Estimated by a model fitted to DFT

With ML-estimated HSE06, we obtain for a V_Hf vacancy beside yttrium on the hafnium site in monoclinic HfO2 a binding energy (positive if they attract) (between neutral defects) of 0.96 eV.